Machine-learning estimates, not calculations

crystal, theory, remark, separation work [J/m2]
I4/mcm Ta₂B(001)/P4/nmm ThOS(001) interface, estimated r2SCAN+rVV10, this method failed a lab check: work of separation, 2.6